Output of a DFT surrogate for real and hypothetical materials.

Within ML-r2SCAN+rVV10 with HSE06 band edges, hexagonal BaNiO3 (10-10) with a hexagonal NiSb (10-11) overlayer (remark: this method failed a lab check) is found to have a p-type SBH of 2.63 eV.